These calculated values have been blurred a little, so none is exact.

Based on approximate r²SCAN+rVV10 with HSE06 band edges, the Schottky barrier height for holes for the monoclinic Hf2Te (001)/rhombohedral Ba2NF (01-12) interface (remark: this method failed a lab check: a barrier's change between two metals on one substrate) is estimated at about 0.57 eV.
Within the approximate HSE06 approximation, the complex binding energy (neutral pair from neutral constituents, positive means attraction) for the F_O–V_O center in wurtzite BeO takes the value about 1.17 eV.
If approximate r²SCAN is used for S_i diffusion in SiC (No. 216, 3C, q = +2), the resulting 3D migration energy barrier E_m is about 2.6 eV.
Method: approximate HSE06 with spin–orbit coupling; property: band offset CBM(Si0.84375Ge0.15625) − CBM(Si0.9375Sn0.0625); structure: Si0.9375Sn0.0625/Si0.84375Ge0.15625, pseudomorphic on Si0.75Ge0.25(001); value: about 0.1 eV.
If you need the complex binding energy (H_i^+1 + H_i^+1 → (H_i–H_i)^+2, positive means attraction) for the H_i–H_i center in rhombohedral LaAlO3, approximate PBE0 gives about -0.3 eV.
At the approximate r²SCAN level, the complex binding energy (O_N^+1 + V_N^+1 → (O_N–V_N)^+2, positive means attraction) for the O_N–V_N center in GaN is about -0.3 eV.
The approximate r²SCAN+rVV10 with HSE06 band edges Schottky barrier height for electrons for the cubic MgAg (110)/rhombohedral YOF (0001) interface (remark: this method failed a lab check: a barrier's change between two metals on one substrate) is about 2.55 eV.
Approximate HSE06 predicts the metastable (+2/+1) thermodynamic transition level below the conduction band edge for the N_O–Zn_Ga center in InGaZnO4 (No. 10, an ordered alloy) (remark: the host may rearrange around N_O–Zn_Ga(+2)) to be 1.6 eV.
Within the approximate HSE06 approximation, the segregation energy from bulk In0.5Al0.5As for O incorporated on As or P sites at the In0.5Al0.5As/InP(001) heterojunction interface (1.43×10¹⁴ per cm²) takes the value about 0.50 eV.
Note on substitutional N on Ge or Si sites at the Si0.5Ge0.5/Si(111) interface (1.95×10¹⁴ per cm²) (remark: another sort of site lies lower; the alloy is an ordered stand-in): energy of segregation from the silicon interior to the interface with approximate r²SCAN is about -0.1 eV.
